# Approximate values from a learned model for known or invented materials

With ML-r²SCAN+rVV10, we obtain for Cu(111) on Ti-ended TiB2(0001) (aluminium diboride structure) (remark: this method failed a lab check) a contact angle of 0 degrees.
With ML-r²SCAN, we obtain for tetragonal Ca2CoO4 [I4/mmm] a lead of parallel spins over the best other order of 3 meV per magnetic atom.
With ML-r²SCAN+rVV10, we obtain for monoclinic C14H10Br2CoCu2S2 [P2/c] a distance to the next valence band of its spin of 0.005 eV.
With ML-r²SCAN, we obtain for hexagonal VZnTi [P63/mmc] an interband ε2 (2 eV) of 27.7.